Calculated results with some random noise added

Compound, Space group, System, Theory, Remark, Result
HfZrO4, "Pc, #7", "N_O–F_O center, ordered alloy phase", approximate HSE, -, binding energy (positive if they attract) (F_O(0) + N_O(-1) → F_O–N_O(-1)) 0.38 eV
HfO2, "Pca21, #29", Zr_Hf–Sc_Hf center, approximate HSE, -, binding energy (positive if they attract) (Fermi level at the conduction band's bottom) -0.52 eV
diamond (C), -, Sn_C–B_C center, approximate HSE, -, binding energy (positive if they attract) (Fermi level at the valence band's top) 2.72 eV
alpha-SnO, -, Y_Sn–F_O center, approximate HSE, F_O–Y_Sn(+2) has rearranged away from the named sites, binding energy (positive if they attract) (F_O(+1) + Y_Sn(+1) → F_O–Y_Sn(+2)) 0.39 eV